Rough figures, taken from calculations and perturbed at random.

The approximate DFT-HSE06 prediction for the energy at the Ga site in the second atomic layer of In0.5Ga0.5As relative to the main interface site of Mg in place of Ga or In at the interface of In0.5Ga0.5As on InP(001) (1.43×10¹⁴ per cm²) is about 0.03 eV.
Applied to the P dopant occupying Si site 1 in the amorphous Ti0.50Si0.50 contact film on Si (wide sample 4, neighboring atoms: 2 Ti and 4 Si), approximate HSE06 + SOC gives the change in n-type Schottky barrier height as 0.02 eV.
Next is the Mg-C pair (Mg_{C}–C_{i}) in cubic diamond (carbon) (remark: Mg_C–C_i(0) has rearranged away from the named sites), where approximate DFT-r2SCAN puts the metastable (0/-1) level relative to the valence band maximum at 2.4 eV.
The approximate DFT-HSE06 result for the metastable (+1/0) level's depth below the conduction band minimum of the C-vacancy pair (C_{Al}–V_{O}) in α-alumina (remark: C_Al–v_O can rearrange into a lower defect) is about 3.75 eV.
Question: For B substituting for Si at the interface between GaP and the Si(001) substrate (1.69×10¹⁴ atoms/cm²), what is the E(impurity at interface) − E(impurity in bulk Si) in approximate DFT-r2SCAN? Answer: -0.3 eV.
Q: What is the approximate r2SCAN+rVV10 with HSE06 band edges hole barrier from BaSe3 into LaAlO3 for the tetragonal BaSe3 (001)/cubic LaAlO3 (100) interface? A: 1.65 eV.
Q: What is the approximate r2SCAN+rVV10 with HSE06 band edges hole barrier from GeS into Cs2GeF6 for the orthorhombic GeS (001)/cubic Cs2GeF6 (110) interface? A: 4.8 eV.
The approximate DFT-HSE06 data give the metastable (+1/0) level's depth below the conduction band minimum for the Cl-Y pair (Cl_{O}–Y_{Al}) in alpha-alumina as 0.1 eV.
